# Output of a DFT surrogate (not calculations)

ML-DFT-HSE06 gives Al substituting for Mg (Al_Mg) in Mg3BN3 [P4/mmm] (remark: further charges may be stable) a (-/0) level relative to the valence band maximum of 1.40 eV.
ML-DD-RSH-CAM gives Bi substituting for Si (Bi_Si) in zircon-type HfSiO4 (remark: further charges may be stable) a (-/0) level relative to the valence band maximum of 3.96 eV.
ML-r2SCAN with HSE06 band edges predicts that Li substituting for Cd (Li_Cd) in Mg4CdHg3S8 [Pmn21] (remark: further charges may be stable) has a (-/0) level relative to the valence band maximum of 0.48 eV.
ML-r2SCAN with HSE06 band edges predicts that a Mn monovacancy (V_Mn) in Ca4MgMnOs2O11 [C2/c] (remark: further charges may be stable) has a (-/0) level relative to the valence band maximum of 0.48 eV.
ML-DFT-HSE06 gives N substituting for Te (N_Te) in MgZnTeSe [R3m] (remark: further charges may be stable) a (-/0) level relative to the valence band maximum of 0.12 eV.
ML-r2SCAN with HSE06 band edges predicts that Rb on the Ba site (Rb_Ba) in Rb2BaO2 [P-3m1] (remark: further charges may be stable) has a (-/0) level relative to the valence band maximum of 0.84 eV.
ML-r2SCAN+rVV10 with HSE06 band edges predicts that Al substituting for W (Al_W) in ordered W0.5Mo0.5S2 [Amm2] (remark: further charges may be stable) has a (-/0) level relative to the valence band maximum of 0.12 eV.
ML-r2SCAN+rVV10 with HSE06 band edges predicts that Ca on the Sb site (Ca_Sb) in CaLiSbTe3 [P21/m] (remark: further charges may be stable) has a (-/0) level relative to the valence band maximum of 0.01 eV.